Neural-network predictions for possibly hypothetical materials (not first-principles results):

When K3Pu2O7 (I4/mmm) is calculated with ML-r2SCAN meta-GGA, the magnon band width is 108 meV.

When tetragonal Cu2RhSn (P4/mmm, no. 123) is calculated with ML-r2SCAN meta-GGA, the opaque-surface solar absorptance α_sol is 40.3 %.